compound  space group  case  functional  solution enthalpy referenced to the pure solute element [eV]
tungsten  Im-3m  dilute Mn impurity  ML-r2SCAN  0.6